ML-DFT-r2SCAN predicts that orthorhombic intermetallic Mg17Al12SnPd [Cmc21] has a formation energy from the elements of -0.07 eV/atom.